crystal	symmetry	system	theory	remark	result
4H-SiC–amorphous ErTaO4 interface	-	-	ML-r²SCAN with hybrid band edges	a learned potential made the glass; this method failed a lab check; 4f levels left out	ΔE_c (ErTaO4 relative to 4H-SiC) 0.31 eV
AgGeS2	No. 31	(101) slab	ML-r2SCAN	-	electron work function 5.14 eV
CsK2BAs2	No. 15	-	ML-r²SCAN+rVV10	-	effective hole mass 1.53 mₑ
Fe(110)–OsB2(210) interface	-	-	ML-r²SCAN+rVV10	this method failed a lab check	interfacial cleavage energy 4.12 J/m²
Mg7B2Pb3O13	No. 216	-	ML-r²SCAN+rVV10	without LO-TO splitting	highest phonon wavenumber at q = 0 (without LO–TO splitting) 1111 cm-1
Y2Cu2In	P4/mbm	-	ML-r2SCAN	-	plasma frequency ω_p 3.98 eV
Ba3B2N4	No. 102	(110) slab	ML-r²SCAN+rVV10	-	γ_surf 0.84 J/m²
Ca2Al3Ag2Ge3Au2	No. 65	(130) slab	ML-r2SCAN	-	DFT-r2SCAN OOH adsorption energy 2.00 eV
non-crystalline Ge-Ta-Hf-O (cation ratio Ge:Ta:Hf = 79:15:6)	-	-	ML-r²SCAN+rVV10	a learned potential made the glass	ΔE_f -2.04 eV/atom
non-crystalline S-Se-Si-Te (17 at.% Se, 10 at.% Si and 8 at.% Te, balance S)	-	-	ML-HSE06	a learned potential made the glass	estimated energy gap excluding band tails 2.55 eV
monolayer GaTe on VS2	-	-	ML-r²SCAN+rVV10	-	unrelaxed work of adhesion 0.27 J/m²
non-crystalline Na27.4Si13.9Hf8.5O33.6N16.6	-	-	ML-r²SCAN+rVV10	a learned potential made the glass	ΔE_f -2.21 eV/atom